| crystal | symmetry | method | remark | result |
|---|---|---|---|---|
| MnCu2CdSe4 | P3221 | ML-r2SCAN meta-GGA | - | shear modulus μ 15.7 GPa |
| orthorhombic CuSe2 (010)/TiO2 (101) [I41/amd] Schottky contact | - | ML-r²SCAN+rVV10 with HSE06 band edges | this method failed a lab check | electron injection barrier 0.61 eV |